# ML estimates

formula & symmetry & case & method & remark & result \\
\hline
Ca0.5Pb0.5HfO3/K0.5Ag0.5NbO3 on BaSnO3(001) & - & - & an ML model of a dielectric-dependent hybrid+SOC & this method failed a lab check & hole barrier from the first layer into the second 0.47 eV \\
gadolinium iridium germanide Gd$_{2}$Ir$_{3}$Ge$_{5}$ & P-62m, no. 189 & - & ML-r2SCAN & - & predicted band gap 0.00 eV \\
Si-ended 312 MAX-type Ti$_{3}$SiC$_{2}$(0001)/RuAl(110) interface & - & - & ML-r2SCAN+rVV10 & this method failed a lab check & work of separation 4.17 J/m² \\
Hg$_{2}$K$_{2}$TeO$_{6}$ & C2/m, no. 12 & - & ML-r2SCAN & - & predicted band gap 1.60 eV \\
clinosafflorite (cobalt diarsenide) & - & - & ML-r2SCAN & - & hole mass 0.48 m_e \\
yttrium lutetium thorium germanide YLu$_{2}$ThGe$_{4}$ & P2$_{1}$/c, no. 14 & (010) surface plane & ML-r2SCAN & - & surface energy 1.08 J/m2 \\
amorphous Ta37Ti33Zr15Si15 oxide & - & - & ML-r2SCAN+rVV10 & a learned potential made the glass & Young's modulus 97 GPa \\
a-Hf$_{0.88}$Al$_{0.12}$O$_{1.509}$N$_{0.287}$ & - & - & ML-r2SCAN & a learned potential made the glass & static dielectric constant 19.9 \\
Cmcm ScGe2(010) on Fm-3m CdF2(111), fit 3 & - & - & ML-r2SCAN+rVV10 with HSE06 band edges & this method failed a lab check & electron barrier 0.03 eV \\
hafnium cobalt silicide Hf$_{3}$Co$_{2}$Si$_{3}$ & Cmcm, no. 63 & - & ML-r2SCAN & - & shear modulus 111 GPa \\
P-3m1 Sc$_{2}$C(0001) grown on Fd-3m Y$_{2}$Ti$_{2}$O$_{7}$(100) & - & - & ML-r2SCAN+rVV10 & this method failed a lab check & work of separation 2.35 J/m² \\
Y-Cu-In compound Y$_{2}$Cu$_{2}$In$_{3}$ & C2/m, no. 12 & (20-1) surface plane & ML-r2SCAN & - & work function 3.67 eV \\
Si$_{1-x}$Ge$_{x}$ (x = 0.34375)/Si$_{1-x}$Ge$_{x}$ (x = 0.84375) heterojunction, coherently strained to (001)-oriented Si$_{0.5625}$Ge$_{0.4375}$ & - & - & ML-HSE06+SOC & this method failed a lab check & electron barrier from the first layer into the second 0.30 eV \\
YCuZnSbO$_{6}$ & P222, no. 16 & - & ML-r2SCAN & - & electron effective mass 6.5 m_e \\
Y-Cu-Au-Sn compound Y$_{4}$Cu$_{2}$AuSn$_{8}$ & I-42m, no. 121 & - & ML-r2SCAN+rVV10 & - & formation energy -0.55 eV/atom \\
ordered Ga$_{0.75}$In$_{0.25}$P & I-42m, no. 121 & P on the Ga site, defect formation energy minimized over growth conditions & ML-r2SCAN with HSE06 band edges & further charges may be stable & formation energy with Fermi level in mid gap 1.92 eV \\
WMoAlLiS$_{2}$O$_{4}$ & Cmcm, no. 63 & O on the Mo site & ML-HSE06 & further charges may be stable & transition level above valence band (0/-1) 1.08 eV \\
Zr$_{2}$Ni on F-terminated diamond(001) & - & - & ML-r2SCAN & - & interface energy -2.31 J/m² \\
GaN with an a-Hf$_{0.6}$Ta$_{0.4}$O$_{2.2}$ overlayer & - & - & ML-r2SCAN with hybrid band edges & a learned potential made the glass; this method failed a lab check & electron barrier 1.59 eV \\
alpha-tantalum & - & (110) surface plane & ML-r2SCAN & - & work function 4.85 eV \\
a-Sb$_{13}$Te$_{62}$S$_{25}$ & - & - & ML-r2SCAN+D3 & a learned potential made the glass & formation energy 0.03 eV/atom \\
a-(SiO$_{2}$)$_{0.898}$(MgO)$_{0.082}$(Sc$_{2}$O$_{3}$)$_{0.02}$ & - & - & ML-r2SCAN & a learned potential made the glass & formation energy -2.93 eV/atom \\
Ta$_{3}$La/a-HfO$_{2}$ interface, with 2 O/nm² at the interface & - & - & ML-r2SCAN & a learned potential made the glass & unrelaxed work of separation 2.97 J/m² \\
barium aluminate (BaAl$_{2}$O$_{4}$) & P2$_{1}$/m, no. 11 & - & ML-r2SCANh & - & predicted band gap 5.69 eV \\